Surrogate-model predictions

ML-HSE06 gives S on Ge's site next to interstitial Fe in diamond-cubic Ge [Fd-3m] (remark: shallow levels aren't counted) a (+1/0) level relative to the valence band maximum of 0.51 eV.
ML-estimated HSE06 predicts that I on N's site next to S on N's site in h-BN [P63/mmc] has a binding energy of the complex ((I_N-S_N)^+3 from I_N^+2 + S_N^+1, positive means attraction) of -1.6 eV.